In11Sb2As2 [Fd-3m], (111) surface | ML-r2SCAN meta-GGA | adsorption energy of CH3 by r2SCAN 0.81 eV
Y2WC3 [P-3m1], (10-12) surface | an ML model of the study of adsorption in HSE06 (starting from r2SCAN's structures) | adsorption energy of O by HSE06 -0.99 eV